Estimated by a model fitted to DFT

We ran estimated r2SCAN+rVV10 on Fm-3m Cu(110) on Fm-3m SrF2(110) (remark: this method failed a lab check: work of separation) and found that its separation work is 0.52 J/m^2.

We ran estimated r2SCAN+rVV10 on iron rhodium (110) covered by trititanium aluminide (0001) and found that its separation work is 4.15 J/m^2.

When P4/mbm V3B2(110) on P6/mmm NbAu2(10-10) is calculated with estimated r2SCAN+rVV10, the separation work is 5.05 J/m^2.

We ran estimated r2SCAN+rVV10 on barium zirconate (100) covered by LuPd(111) (remark: this method failed a lab check: work of separation) and found that its separation work is 2.05 J/m^2.

We ran estimated r2SCAN+rVV10 on I-42d CuInS2(110) on Cmm2 V2MoO8(010) and found that its separation work is 0.71 J/m^2.

We ran estimated r2SCAN+rVV10 on CuScS2(11-20) covered by boron arsenide (111)B and found that its separation work is 1.37 J/m^2.

When P4/mbm Nb3Si2(110) on P212121 Ag2SiO3(001) is calculated with estimated r2SCAN+rVV10 (remark: this method failed a lab check: work of separation), the separation work is 3.3 J/m^2.

When zirconium tritelluride (10-1) covered by Ta2GaC(0001) is calculated with estimated r2SCAN+rVV10, the separation work is 2.76 J/m^2.

When rubidium selenide (110) covered by Nb4AlC3(0001) is calculated with estimated r2SCAN+rVV10 (remark: this method failed a lab check: work of separation), the separation work is 1.03 J/m^2.

We ran estimated r2SCAN+rVV10 on lanthanum antimonide (100) covered by tungsten carbide (10-10) and found that its separation work is 1.86 J/m^2.

We ran estimated r2SCAN+rVV10 on niobium(100) covered by SrTl(100) and found that its separation work is 2.32 J/m^2.

We ran estimated r2SCAN+rVV10 on erbium arsenide (100) covered by zirconium tritelluride (001) and found that its separation work is 0.63 J/m^2.

We ran estimated r2SCAN+rVV10 on Pm-3m CoAl(110) on P21/c LaTaO4(001) (remark: this method failed a lab check: work of separation) and found that its separation work is 0.89 J/m^2.

We ran estimated r2SCAN+rVV10 on C2/m Ni3Sn4(001) on Pnma FeB(001) and found that its separation work is 3.02 J/m^2.

We ran estimated r2SCAN+rVV10 on hafnium germanate (001) covered by lanthanum phosphide (100) and found that its separation work is 0.86 J/m^2.

We ran estimated r2SCAN+rVV10 on vanadium(100) covered by strontium(10-10) and found that its separation work is 1.53 J/m^2.